ML-r²SCAN predicts that orthorhombic TiGa5NiPd4Pt9 in Pmm2, orthorhombic has a 550 nm reflectance of 59 %. ML-r²SCAN gives Sc4RhAg2Al in R-3m a 550 nm reflectance of 44 %. ML-r²SCAN gives cubic NbCo4Ag4Pd in F-43m, cubic a 550 nm reflectance of 60 %. ML-r²SCAN gives orthorhombic Ag2InSn in Pmmn, orthorhombic a 550 nm reflectance of 77 %.